La(i) in La2O3 (P-3m1) (at the allowed chemical potentials that minimize its formation energy) was studied in ML-r²SCAN with HSE06 band edges (remark: further charges may be stable), where its formation energy E_f of the defect with charge -1 for a Fermi level at the top of the valence band equals 10.56 eV.